Machine-learning estimates, not calculations

tetragonal ZrO2(001) covered by Co2MnAl(100) / ML-estimated r2SCAN+rVV10 (remark: this method failed a lab check: work of separation) / work of separation W_sep 1.97 J m⁻²
Ru(10-10) covered by BaPd(010) / ML-estimated r2SCAN+rVV10 / work of separation W_sep 2.36 J m⁻²
R32 Ni3Se2(01-12) on P213 CoSi(100) / ML-estimated r2SCAN+rVV10 / work of separation W_sep 1.13 J m⁻²
R-3m B13C2(0001) on Fm-3m LaS(100) / ML-estimated r2SCAN+rVV10 / work of separation W_sep 1.89 J m⁻²
BaO2(001) covered by LaRhO3(100) / ML-estimated r2SCAN+rVV10 / work of separation W_sep 0.99 J m⁻²
Cu2HgSiSe4(010) covered by Mo(100) / ML-estimated r2SCAN+rVV10 (remark: this method failed a lab check: work of separation) / work of separation W_sep 2.9 J m⁻²
BaAgP(0001) covered by AlSb(111)A / ML-estimated r2SCAN+rVV10 / work of separation W_sep 0.69 J m⁻²
Be(0001) coating on rock salt-type HfN(001) / ML-estimated r2SCAN+rVV10 (remark: this method has passed no lab check, and failed one on pairs that react) / work of separation W_sep 2.63 J m⁻²